Surrogate-model predictions

ML-r²SCAN+rVV10 run on t-ZrO2(100) covered by Ba2ZnN2(101) finished: separation work = 0.97 J/m2
ML-r²SCAN+rVV10 run on strontium(001) deposited on N-ended tantalum nitride (0001) (tungsten carbide type) (remark: this method has passed no lab check, and failed one on pairs that react) finished: ideal work of separation (W_sep) = 3.38 J/m2
ML-r²SCAN+rVV10 run on magnesium bromide (0001) covered by silver copper sulfide (001) finished: separation work = 0.22 J/m2
ML-r²SCAN+rVV10 run on I-42d MgGeAs2(110) on I4/mmm Ba2ZnN2(001) finished: separation work = 0.74 J/m2
ML-r²SCAN+rVV10 run on F-43m SiC(100) on Cmce P(010) finished: separation work = 2.47 J/m2
ML-r²SCAN+rVV10 run on trinickel phosphide (101) covered by strontium(0001) finished: separation work = 2.2 J/m2
ML-r²SCAN+rVV10 run on Ba2Nb5O9(001) covered by trinickel phosphide (110) finished: separation work = 1.48 J/m2
ML-r²SCAN+rVV10 run on lanthanum bismuthide (100) covered by ditantalum boride (101) finished: separation work = 2.12 J/m2
ML-r²SCAN+rVV10 run on osmium(0001) deposited on Ti-ended tetragonal perovskite-type lead titanate (100) (remark: this method failed a lab check: a work of adhesion's change between two substrates) finished: ideal work of separation (W_sep) = 2.03 J/m2
ML-r²SCAN+rVV10 run on molybdenum diselenide (0001) covered by ditantalum silicide (112) (remark: this method failed a lab check: work of separation) finished: separation work = 1.33 J/m2
ML-r²SCAN+rVV10 run on LiGa(110) covered by VIr3(110) finished: separation work = 3.81 J/m2
ML-r²SCAN+rVV10 run on cuprous ferrite (01-12) covered by niobium diselenide (0001) (remark: this method failed a lab check: work of separation) finished: separation work = 0.6 J/m2
ML-r²SCAN+rVV10 run on niobium ditelluride (10-1) covered by scandium digermanide (010) finished: separation work = 1.2 J/m2
ML-r²SCAN+rVV10 run on niobium-germanium(111) covered by copper(II) sulfide (0001) finished: separation work = 4.1 J/m2
ML-r²SCAN+rVV10 run on osmium(0001) deposited on Sr-ended orthorhombic perovskite-type strontium hafnate (010) (remark: this method failed a lab check: a work of adhesion's change between two substrates) finished: ideal work of separation (W_sep) = 0.93 J/m2
ML-r²SCAN+rVV10 run on Fd-3m NdPt2(110) on Pm-3m LaSn3(110) finished: separation work = 2.59 J/m2
ML-r²SCAN+rVV10 run on P6/mmm LaZn5(10-10) on P6422 TaSi2(0001) finished: separation work = 3.07 J/m2
ML-r²SCAN+rVV10 run on Fm-3m Co2FeSi(100) on Pnma CaTiO3(010) (remark: this method failed a lab check: work of separation) finished: separation work = 2.69 J/m2
ML-r²SCAN+rVV10 run on dihafnium silicide (101) covered by TmMg(110) finished: separation work = 2.66 J/m2
ML-r²SCAN+rVV10 run on calcium fluoride (110) covered by Sr2Nb5O9(001) (remark: this method failed a lab check: work of separation) finished: separation work = 1.16 J/m2
ML-r²SCAN+rVV10 run on P4132 Ta3Al2C(110) on P-6m2 MoC(11-20) finished: separation work = 4.19 J/m2
ML-r²SCAN+rVV10 run on rhombohedral copper aluminum oxide (01-12) covered by Ti2AlN(10-10) (remark: this method failed a lab check: work of separation) finished: separation work = 0.92 J/m2
ML-r²SCAN+rVV10 run on C2/m Sr2Ru3O10(10-1) on Fm-3m NaCl(100) (remark: this method failed a lab check: work of separation) finished: separation work = 0.42 J/m2
ML-r²SCAN+rVV10 run on Gd3BiO3(100) covered by vanadium monoboride (001) (remark: this method failed a lab check: work of separation) finished: separation work = 2.38 J/m2